## GeTe(11-20) (R3m)/InP(110) (F-43m) junction
ML-r2SCAN+rVV10 with HSE06 band edges results
valence offset (film less substrate): 1.0 eV

## CuI(110) (F-43m)/Bi<sub>2</sub>Te<sub>2</sub>Se(0001) (R-3m) junction
ML-r2SCAN+rVV10 with HSE06 band edges results
valence offset (film less substrate): 0.2 eV